Estimated by a model fitted to DFT

monoclinic HfO2 in P21/c, interstitial Fe next to interstitial O by ML-predicted HSE06 => pairing energy (> 0 is attractive) for Fe(i)^• + O(i)′′ → (Fe(i)-O(i))′ 0.88 eV